Calculated results with some random noise added

{"formula": "4H-SiC", "sg": "P63mc", "case": "Mg replacing a Si atom beside B at a Si site", "xc": "approximate HSE06", "remark": "B_Si–Mg_Si can rearrange into a lower defect", "binding energy of the 0 complex [eV]": 0.44}